Estimates, from a fitted model

Columns: ML-estimated energy gap [electronvolts]; ML-estimated volume per atom V₀ [Å³]
ZnYb2S4: 2.57, 22.8
Ca3Al1.5Ga0.5As4: 1.50, 23.9
Li2.55K0.45N: 1.92, 13.90
CrNb6Eu2O21: 2.70, 13.23
Al0.95In0.05As0.4Sb0.6 (F-43m, No. 216): 1.62, 26.5
PdBr0.16Cl1.84 (P21/c, No. 14): 1.82, 23.8
ReCrBa2O6: 0.28, 12.95
AlH15B5Cl3: 6.82, 12.24
WZn3Sr2Se7S: 2.03, 25.8
CoAs15: 0.55, 20.7
Al1.42Fe0.58O3: 2.82, 9.45
Br6Mn4Se (Imm2, No. 44): 3.99, 26.7
Zr0.03Hf0.97O2: 5.66, 11.41
Bi2Cu0.1125Se3Tl0.0375: 0.62, 28.3
Cu1.95ZnGe0.37Si0.16Sn0.48Se4: 1.26, 22.3
Y0.6La0.4In3S6: 1.45, 22.5
Ag6PSe5Br: 1.51, 23.2
Cu2Tl2TiO4 (P42/mcm, No. 132): 1.86, 15.89
CuVNO2: 1.51, 12.24
CaMg1.4Zn0.6N2: 2.78, 13.06
Bi2H22C8Br8N2O: 2.28, 14.56
In0.04Ge0.96O2: 4.66, 12.34
Cs2CaN12: 4.94, 18.04
Cu4NiGe2S6.93Te0.07: 1.36, 18.37
FeBrO: 2.30, 18.41
In0.1Sc1.9O3: 5.94, 11.91
CrScLu2O6: 3.16, 11.46
Ti0.92H0.08BrO: 1.86, 18.78
Ta3Br8: 0.72, 26.7
RbLaSiSe1.48Te2.52: 2.01, 34.0
CuAl0.24Ga0.76Te2: 1.43, 27.0
Sm0.1Eu0.9Al3Fe4O12: 2.01, 10.02